Estimates for ideal, clean interfaces

At the ML-r²SCAN+rVV10 level, cubic Ca(100) on orthorhombic ZrSi(010) shows a separation work of 1.87 J/m².
At the ML-r²SCAN+rVV10 level, P63/mmc Ti2AlN(0001) on Fm-3m DyH2(110) shows a separation work of 2.16 J/m².
According to ML-r²SCAN+rVV10, cubic TaN(100) on cubic Ca4Al6O13(100) (remark: this method failed a lab check: work of separation) has a separation work of 1.97 J/m².
At the ML-r²SCAN+rVV10 level, cubic Ac(110) on tetragonal Ir3Si(001) shows a separation work of 3.56 J/m².
According to ML-r²SCAN+rVV10, tetragonal Pd4S(110) on hexagonal MoP(10-11) has a separation work of 3.45 J/m².
According to ML-r²SCAN+rVV10, cubic Cu(100) on cubic MnSe(100) (remark: this method failed a lab check: work of separation) has a separation work of 1.37 J/m².
According to ML-r²SCAN+rVV10, cubic NdTe(100) on orthorhombic NiSi(001) has a separation work of 1.68 J/m².
At the ML-r²SCAN+rVV10 level, cubic AlSb(100) on cubic MgO(100) shows a separation work of 0.74 J/m².
According to ML-r²SCAN+rVV10, Pt(001) on ZrO2-ended BaZrO3(001) (cubic perovskite structure) (remark: this method failed a lab check: a work of adhesion's change between two substrates) has an ideal work of separation (W_sep) of 1.59 J/m².
According to ML-r²SCAN+rVV10, cubic NdMg2(100) on tetragonal NbRu(101) has a separation work of 2.81 J/m².
According to ML-r²SCAN+rVV10, hexagonal Nb2AlC(0001) on tetragonal CuGaSe2(101) (remark: this method failed a lab check: work of separation) has a separation work of 2.92 J/m².
According to ML-r²SCAN+rVV10, orthorhombic NdRhO3(100) on cubic BeSe(100) has a separation work of 2 J/m².
At the ML-r²SCAN+rVV10 level, cubic NiSi2(110) on tetragonal ZnGa2Se4(100) (remark: this method failed a lab check: work of separation) shows a separation work of 0.39 J/m².
At the ML-r²SCAN+rVV10 level, I41md TaAs(103) on C2/m NbSb2(10-1) shows a separation work of 0.95 J/m².
According to ML-r²SCAN+rVV10, hexagonal Nb3S4(10-10) on tetragonal V3B2(201) has a separation work of 2.45 J/m².
According to ML-r²SCAN+rVV10, the V-ended V3Si(001)/Au(001) interface (remark: this method has passed no lab check, and failed one on pairs that react) has an ideal work of separation (W_sep) of 3.57 J/m².
According to ML-r²SCAN+rVV10, cubic TiN(100) on cubic NbRuSb(110) (remark: this method failed a lab check: work of separation) has a separation work of 1.74 J/m².
At the ML-r²SCAN+rVV10 level, orthorhombic Pd7Se4(010) on TiSi2(001) (Cmcm) shows a separation work of 2.78 J/m².
At the ML-r²SCAN+rVV10 level, cubic HoTl(110) on cubic LiBr(100) (remark: this method failed a lab check: work of separation) shows a separation work of 0.41 J/m².
At the ML-r²SCAN+rVV10 level, orthorhombic HfGe2(021) on cubic TaIr3(110) shows a separation work of 4.09 J/m².
At the ML-r²SCAN+rVV10 level, hexagonal Ti2InN(0001) on hexagonal HfB2(10-11) shows a separation work of 4.28 J/m².
At the ML-r²SCAN+rVV10 level, orthorhombic TaIrTe4(001) on orthorhombic Cu3PSe4(010) (remark: this method failed a lab check: work of separation) shows a separation work of 0.41 J/m².
According to ML-r²SCAN+rVV10, P63/mmc LaSeF(10-10) on P4/nmm TmOI(001) has a separation work of 0.14 J/m².
According to ML-r²SCAN+rVV10, cubic Ir(111) on cubic K2PtCl6(110) (remark: this method failed a lab check: work of separation) has a separation work of 0.78 J/m².
At the ML-r²SCAN+rVV10 level, tetragonal MnPd(001) on orthorhombic LaAsTe(001) (remark: this method failed a lab check: work of separation) shows a separation work of 1.8 J/m².
According to ML-r²SCAN+rVV10, I4/mcm W2B(001) on Fd-3m Si(100) (remark: this method failed a lab check: work of separation) has a separation work of 4.49 J/m².
At the ML-r²SCAN+rVV10 level, Pm-3m ScAl3(111) on R-3 CaSnO3(0001) (remark: this method failed a lab check: work of separation) shows a separation work of 1.27 J/m².
At the ML-r²SCAN+rVV10 level, rhombohedral B6O(10-11) on tetragonal BPO4(100) shows a separation work of 1.67 J/m².
At the ML-r²SCAN+rVV10 level, orthorhombic Sr3P4(110) on orthorhombic SiSe2(010) shows a separation work of 0.41 J/m².
At the ML-r²SCAN+rVV10 level, cubic Rb2S(111) on hexagonal MoTe2(0001) shows a separation work of 0.24 J/m².
At the ML-r²SCAN+rVV10 level, rhombohedral RbErO2(0001) on cubic K2PtCl6(111) shows a separation work of 0.47 J/m².
According to ML-r²SCAN+rVV10, Fd-3m YIr2(100) on Pm-3m YZn(100) has a separation work of 3.84 J/m².